Machine-learning estimates, not calculations

At the ML-predicted r2SCAN+rVV10 level, the P21212 Pd7Se4(010)/P-6m2 InSe(0001) interface (remark: this method failed a lab check: work of separation) shows a W_sep of 0.72 J m⁻².